Surrogate-model predictions

The K<sub>i</sub>–La<sub>Ga</sub> pair in wurtzite gallium nitride (P6<sub>3</sub>mc) was studied in ML-HSE06, where its pair binding energy (neutral defects, energy cost of separating the pair) equals 0.17 eV. Ga on Si's site next to W on Si's site in 4H-SiC (P63mc) was studied in ML-predicted HSE06, where its pair binding energy ((Ga<sub>Si</sub>–W<sub>Si</sub>)[0] formed from Ga<sub>Si</sub>[-1] + W<sub>Si</sub>[+1], energy cost of separating the pair) equals 0.59 eV. Within surrogate HSE06, the W<sub>Hf</sub>–K<sub>Hf</sub> pair in m-hafnium oxide is found to have a pair binding energy ((K<sub>Hf</sub>–W<sub>Hf</sub>)[0] formed from K<sub>Hf</sub>[-2] + W<sub>Hf</sub>[+2], energy cost of separating the pair) of 1.47 eV. Within surrogate HSE06, N on O's site next to P on Ga's site in β-Ga2O3 (C2/m) is found to have a pair binding energy ((N<sub>O</sub>–P<sub>Ga</sub>)[+2] formed from N<sub>O</sub>[0] + P<sub>Ga</sub>[+2], energy cost of separating the pair) of 0.16 eV.